ML-r²SCAN+rVV10 gives amorphous Na79Ni21 oxide (remark: a learned potential made the glass) a Young's modulus of 39.5 GPa.

ML-r²SCAN+rVV10 gives Bi(0001) on ZrO2(210) (polar orthorhombic hafnia structure) (remark: this method failed a lab check) a work of separation of 0.48 J/m².

ML-r²SCAN gives a (10-3)-oriented surface of monoclinic SrHfO3 (strontium hafnate) in No. 11 a surface energy of 0.84 J/m².

ML-r²SCAN with HSE06 band edges predicts that interstitial O in SrSO4 in Pbcn (remark: further charges may be stable) has a transition level above valence band (0/-1) of 3.39 eV.

ML-r²SCAN+rVV10 predicts that orthorhombic SrSn2S5(011) surface in No. 56 (from the bulk band edges) has an ionization potential of 6.25 eV.

ML-r²SCAN predicts that the B impurity in Ru at T = 450 K has a free energy of segregation to grain boundaries of -1.70 eV.

ML-r²SCAN+U gives triclinic Ba2CoFe2In2P4O18 in No. 2 an energy of formation of -2.47 eV per atom.

ML-r²SCAN+U gives monoclinic Zn2(PO4)F in No. 15 a shear modulus of 48.1 GPa.